Estimates for ideal, clean interfaces

At the surrogate r²SCAN+rVV10 level, W5Si3-type V₅Si₃ (110)/cubic TmMg (110) shows a work of separation of 3.08 J m-2.

At the surrogate r²SCAN+rVV10 level, cubic Ni₃Ge (110)/monoclinic SrBi₂O₄ (100) (remark: this method failed a lab check: work of separation) shows a work of separation of 1.45 J m-2.

According to surrogate r²SCAN+rVV10, MgCu2-type ScNi₂ (100)/tetragonal Ba₂ZnN₂ (001) (remark: this method failed a lab check: work of separation) has a work of separation of 2.03 J m-2.

At the surrogate r²SCAN+rVV10 level, tetragonal InGaSb₂ (001) [zincblende (100)]/orthorhombic In₄Te₃ (010) shows a work of separation of 0.54 J m-2.

At the surrogate r²SCAN+rVV10 level, Cu3Au-type NbIr₃ (100)/rhombohedral KPrS₂ (10-14) (remark: this method failed a lab check: work of separation) shows a work of separation of 1.74 J m-2.

According to surrogate r²SCAN+rVV10, tetragonal FePt (001)/hexagonal GaN (10-10) (remark: this method failed a lab check: work of separation) has a work of separation of 2.61 J m-2.

At the surrogate r²SCAN+rVV10 level, rhombohedral LiCoO₂ (0001)/hexagonal WS₂ (0001) shows a work of separation of 0.57 J m-2.

At the surrogate r²SCAN+rVV10 level, Cr(110) on V2O5(001) (shcherbinaite structure) (remark: this method failed a lab check: a work of adhesion's change between two substrates) shows a work of separation of 2.17 J m-2.